Rough figures, taken from calculations and perturbed at random

approximate HSE06 gives substitutional F on the O sublattice next to Ti on the Al site in alpha-Al2O3 in R-3c a pair binding energy (F_O(+1) + Ti_Al(-1) → F_O–Ti_Al(0)) of 0.99 eV.

approximate r2SCAN gives interstitial Sb diffusion in YOF in R-3m (rhombohedral, charge -1) (remark: In r2SCAN the search met a form with two or more host atoms on other elements' sites, 1.8 eV under the path's top) a rate-limiting migration barrier (within the (0 0 1) plane) of 1.73 eV.

approximate HSE06 predicts that Ta on Hf's site next to Y on Zr's site in HfZrO4 in Pc (an ordered alloy) has a binding energy (positive if they attract) (between neutral defects) of 4.28 eV.

approximate HSE06 predicts that one Zn atom in place of a host Al atom immediately neighbouring Mg at a site normally held by Al in wurtzite AlN in P63mc has a binding energy of the complex formed via Mg_Al(-1) + Zn_Al(0) → Mg_Al–Zn_Al(-1) of -0.09 eV.

approximate HSE06 predicts that Cl on O's site next to Hf on Zr's site in monoclinic ZrO2 (remark: Cl_O–Hf_Zr(+3) has rearranged away from the named sites; the host may rearrange around Cl_O–Hf_Zr(+3); the host may rearrange around Cl_O(+3)) has a binding energy at E_F = the host's own trapped hole's level of -0.26 eV.

approximate HSE06 gives Al on the In site paired with a Si_In substitution in bixbyite In2O3 a +2/+1 level, VBM-referenced of 1.38 eV.

approximate r2SCAN predicts that vacancy-assisted Se on S sites (with V_S) [+2] in ZnS (zinc-blende) has a kinetic barrier to long-range diffusion (in all three dimensions) of 1.93 eV.

approximate HSE06 gives P substituting for Si next to P replacing a Si atom in silicon a reaction energy gain for P_Si(+1) + P_Si(+1) + 2 e⁻ → P_Si–P_Si(0) of -0.06 eV.